# Estimates from a network trained on simulations for possibly hypothetical materials

With ML-r2SCAN, we obtain for K2Sr(SO4)2 [R-3m] an electron mass (along c) of 0.5 m_e. Calculations on PbCd2(CaO3)2 [Pccn] with ML-r2SCAN yield an electron mass (along c) of 0.3 m_e.